Read every value below as a machine-learned estimate of what the stated method would give, not as a calculation or measurement. Some random noise has been added.

Estimated total vacancy-dopant binding energy for a vacancy decorated with four P on adjacent substitutional sites in diamond-cubic Ge (Fd-3m) (remark: all defects neutral) (surrogate HSE): about 5.9 eV.
Within surrogate HSE, the E_b for neutral pair from neutral constituents (energy cost of separating the pair) for Cr on Si's site next to Mn on Ge's site in zinc-blende SiGe (F-43m, an ordered alloy) comes to 1.9 eV.
The surrogate HSE result for the Eb (neutral pair from neutral constituents, energy cost of separating the pair) of a pair made of a Sn-on-Ge substitution and a Co interstitial defect in zinc-blende Si0.5Ge0.5 (ordered alloy) is 0.12 eV.
For reference, the surrogate HSE binding energy (positive if they attract) (between neutral defects) for a pair made of interstitial fluorine and interstitial vanadium in zincblende Si0.5Ge0.5 (modeled as an ordered alloy) is about 1.4 eV.
At the surrogate HSE level, the binding energy (positive if they attract) (between neutral defects) for an antimony–gold defect pair (SbSi–AuGe) in zinc blende Si₀.₅Ge₀.₅ (ordered alloy phase) is about 1.1 eV.
The predicted binding energy E$_{b}$ (> 0 is attractive) for neutral defects for a pair made of an In-for-Ge substitution and interstitial Ag in zinc-blende SiGe (F-43m, cubic, long-range-ordered alloy), using surrogate HSE, is 1.29 eV.
In surrogate HSE, the capture energy (drop in energy on adding one neutral interstitial to the neutral cluster) associated with H at an interstitial site attached to the vacancy-dopant cluster Se2V in diamond-cubic Ge is 1.60 eV.
Within the surrogate HSE approximation, the binding energy of the complex (positive = bound) for neutral defects for substitutional Pd paired with substitutional Re (Pd$_{\mathrm{Ge}}$–Re$_{\mathrm{Ge}}$) in diamond-cubic germanium takes the value 0.2 eV.
[surrogate HSE] The E_bind (neutral pair from neutral constituents, positive = bound) for a Nb interstitial defect next to a substitutional Hf atom in silicon (Si) is 0.7 eV.
